Mg-Pd-Al compound MgPdAl2 (Cmcm) by ML-r2SCAN → lowest plasma frequency ωp 5.15 eV
FeCo6Ni3 (C2/m) by ML-r2SCAN → lowest plasma frequency ωp 6.07 eV
Sc2TiCu4Si4 (scandium titanium copper silicide) (Immm) by ML-r2SCAN → lowest plasma frequency ωp 2.22 eV
Cu-Pt-Zn compound CuPt2Zn3 (P4/mmm) by ML-r2SCAN → lowest plasma frequency ωp 6.31 eV
Hf7Nb42Ge7Sb7As4 (I4mm) by ML-r2SCAN → lowest plasma frequency ωp 1.75 eV
Ta-V-Co compound TaV2Co5 (I4/mmm) by ML-r2SCAN → lowest plasma frequency ωp 2.60 eV
In-Mg-Fe-Ga compound InMgFeGa2 (P4/mmm) by ML-r2SCAN → lowest plasma frequency ωp 2.83 eV
Rh5Pt7 (Pmm2) by ML-r2SCAN → lowest plasma frequency ωp 5.91 eV
Y18Zn8Ge8O3 (P-3m1) by ML-r2SCAN → lowest plasma frequency ωp 1.15 eV
Mg-Zr-Be-Ag compound Mg10ZrBe12Ag (Cmmm) by ML-r2SCAN → lowest plasma frequency ωp 2.84 eV
Ag3Te15Pt15Au4 (P-6m2) by ML-r2SCAN → lowest plasma frequency ωp 2.05 eV
La2NiPtC (lanthanum nickel platinum carbide) (P4/mmm) by ML-r2SCAN → lowest plasma frequency ωp 3.57 eV
Sc-Pt-Ga-Al compound Sc2Pt4GaAl (P-3m1) by ML-r2SCAN → lowest plasma frequency ωp 3.71 eV
Ca2GePt2In3 (Cm) by ML-r2SCAN → lowest plasma frequency ωp 3.70 eV
La5NiTe3 (P63/mcm) by ML-r2SCAN → lowest plasma frequency ωp 1.65 eV
Sr2AlRh4Ge3 (strontium aluminum rhodium germanide) (P-4m2) by ML-r2SCAN → lowest plasma frequency ωp 3.10 eV
W-Ir-Pt compound W5Ir6Pt (Immm) by ML-r2SCAN → lowest plasma frequency ωp 3.03 eV
Sb2Se (C2) by ML-r2SCAN+rVV10 → lowest plasma frequency ωp 2.12 eV
SrRh2InGe (strontium rhodium indium germanide) (P4/nmm) by ML-r2SCAN → lowest plasma frequency ωp 3.73 eV
Rh-Ti-Pd compound Rh4TiPd (P4/mmm) by ML-r2SCAN → lowest plasma frequency ωp 3.86 eV
ScHf5CuTe2 (scandium hafnium copper telluride) (Amm2) by ML-r2SCAN+rVV10 → lowest plasma frequency ωp 1.48 eV
Ti-Zn-Ga compound Ti3Zn2Ga (P4/mmm) by ML-r2SCAN+rVV10 → lowest plasma frequency ωp 2.63 eV
Sc-Ir-Sn compound Sc4IrSn3 (Pmm2) by ML-r2SCAN → lowest plasma frequency ωp 1.92 eV
Ti2Fe15CoRe2Si2 (P2_1/m) by ML-r2SCAN → lowest plasma frequency ωp 2.19 eV